compound & symmetry & method & remark & result \\
\hline
orthorhombic Bi2MoO6 & - & ML-HSEsol & - & predicted energy band gap 3.12 eV \\
amorphous Si55Ge36Zr9 oxide & - & ML-r2SCAN with HSE06's shift & a learned potential made the glass; this method failed a lab check & predicted Tauc-plot optical bandgap 5.88 eV \\
CaIr3Ga4 & R3 & ML-DFT-r2SCAN & - & bulk modulus B 136 GPa \\
KLaMgWO6 & Pc & ML-PBE0 & - & high-frequency dielectric constant 3.90 \\